These calculated values have been blurred a little, so none is exact.

The entry for Na migration by the interstitial mechanism in SiGe (F-43m, ordered zinc-blende, charge +1) records the approximate HSE migration barrier (in all three dimensions) as about 1.1 eV.
According to approximate HSE, the migration barrier (in all three dimensions) for V_{Mg}-mediated Sn_{Mg} diffusion in magnesium oxide (Fm-3m, rock-salt, q = 0) equals about 3.24 eV.
Question: For hydrogen interstitial migration in disilicon dinitride oxide (Cmc2₁, orthorhombic, q = -1), what is the migration barrier (along [0 1 0]) in approximate HSE? Answer: about 1.0 eV.
In the approximate r²SCAN description of V_{La}-mediated In_{La} diffusion in lanthana (P-3m1, hexagonal, q = -3), the migration barrier (within the (0 0 1) plane) is 1.2 eV.
If approximate HSE is used for gold interstitial migration in carbon (Fd-3m, diamond-cubic, q = -1), the resulting migration barrier (in all three dimensions) is 7.70 eV.
Approximate r²SCAN puts the migration barrier (in all three dimensions) for oxygen interstitial migration in copper (Fm-3m, fcc) at about 0.48 eV.
The migration barrier (in all three dimensions) obtained with approximate r²SCAN for gold interstitial migration in titanium dioxide (I4₁/amd, anatase, q = +1) is 1.19 eV.
For Na migration by the interstitial mechanism in AlN (P63mc, wurtzite, charge +1) (remark: r2SCAN's barrier changed by +0.40 eV from the smaller supercell to the larger, so it may not be converged in the cell's size), the approximate HSE migration barrier (within the (0 0 1) plane) is 1.1 eV.
Checked the approximate r²SCAN migration barrier (in all three dimensions) for V_{O}-mediated F_{O} diffusion in tin dioxide (P4₂/mnm, rutile, q = +3) (remark: The guest and the vacancy have formal charges of one sign, so they may repel, and be kept together only by the definition) and got about 1.13 eV.
Within the approximate r²SCAN approximation, the migration barrier (within the (0 0 1) plane) for boron interstitial migration in gallium nitride (P6₃mc, wurtzite, q = +1) takes the value 1.5 eV.
Evaluating the migration barrier (along [0 0 1]) for helium interstitial migration in hafnia (Pca2₁, polar orthorhombic, q = 0) with approximate r²SCAN gives about 1.34 eV.
With approximate HSE, the migration barrier (in all three dimensions) for sodium interstitial migration in titanium dioxide (I4₁/amd, anatase, q = +1) is 0.03 eV.
In approximate r²SCAN, the migration barrier (along [1 0 0]) associated with V_{Ti}-mediated W_{Ti} diffusion in titanium dioxide (I4₁/amd, anatase, q = -2) is about 3.08 eV.
Entry for V_{N}-mediated O_{N} diffusion in boron nitride (F-43m, zinc-blende, q = +2) (remark: The guest and the vacancy have formal charges of one sign, so they may repel, and be kept together only by the definition): approximate HSE migration barrier (in all three dimensions) = about 7.00 eV.
In the approximate HSE description of V_{Al}-mediated Ge_{Al} diffusion in aluminum arsenide (F-43m, zinc-blende, q = -2), the migration barrier (in all three dimensions) is about 2.8 eV.
